Estimates, from a fitted model

For each compound: ML-estimated fundamental band gap [eV]; ML-estimated formation energy [eV per atom]; ML-estimated thermal conductivity [W/(m K)]; ML-estimated Debye temperature [kelvin]
Rb2PdN0.08C1.92 = 2.7 -0.05 2.08 190
Mg2Mn3Al4Hg9Te20 = 1.1 -0.43 0.60 150
Ca2As2O7 = 5.1 -2.37 3.92 460
Li2Pb3C3O9F2 = 4.4 -1.79 1.03 290
Ba3PO4 = 3.2 -2.96 1.33 280
LiV0.78Ta0.22O3 = 3.0 -2.54 2.44 430
LiZn2InO4 = 3.2 -1.91 11.0 430
Cu4SnO4 = 1.7 -0.96 1.97 270